Estimates, from a fitted model

# ML-estimated atomic volume [Å³/atom]; ML-estimated fusion temperature [kelvin]; ML-estimated volume modulus [GPa]
MgNi₂Ge: 12.5, 1485, 135
CdPH₆NO₅: 9.6, 703, 32.9
Nd₇TiSe₈O₄: 22, 1727, 78
SbAsIr: 19.4, 1621, 155
K2Gd2MgSi4O12F2: 13.7, 1647, 90
RbNa₂: 55, 379, 4.65
EuH₁₈S₂CN₃O₁₄: 9.4, 524, 24.8
Eu₃Lu₆Zr₃Al₂: 29, 1260, 42.6
K4Nd3Ag11Bi8: 27, 1000, 40.2
cobalt(III) bromide (CoBr₃): 26, 503, 14.9
NaO12P3S4: 15.0, 618, 22.0
SrCaLaTeO6: 14.2, 2146, 124
Ca₂TmReO₆: 12.7, 2106, 153
Cs2H6PtO6: 12.9, 690, 28.3
Na₂Hg₇P₈I₆: 28, 758, 29.2
La₂AlFeO₆ (space group R-3c, No. 167): 11.6, 2108, 181